At the ML-r²SCAN+rVV10 level, BL Bi2Se3 (remark: this method failed a lab check) shows a work of separation of 0.29 J/m².
At the ML-r2SCAN level, RbBiHfS4 [Imma] shows a hole mass of 0.9 m_e.
According to ML-r2SCAN, the interface between Nb3Mg and ZrO2 (remark: a learned potential made the glass) has a unrelaxed work of separation of 2.4 J/m².
According to ML-r²SCAN+rVV10 with HSE06 band edges, P63mc MgTe(11-20) on Pm-3m TlBr(100) has a valence offset (film less substrate) of -0.1 eV.